Machine-learning estimates, not calculations

We ran ML-r2SCAN+rVV10 on marcasite-type OsSb2 (010) with a cubic AlSb (100) overlayer and found that its work of separation W_sep is 1.5 J/m^2.
When cubic NaBr (110) with a L10 NbIr (101) overlayer is calculated with ML-r2SCAN+rVV10 (remark: this method failed a lab check: work of separation), the work of separation W_sep is 0.7 J/m^2.